Surrogate-model predictions

formula; method; remark; W_sep [J m-2]
P213 RhSi(110) on P-3m1 Co2AlSi2(11-20); surrogate r2SCAN+rVV10; -; 3.3
Ir(001) bonded to NbSi2(0001); surrogate r2SCAN+rVV10; this method has passed no lab check, and failed one on pairs that react; 5.4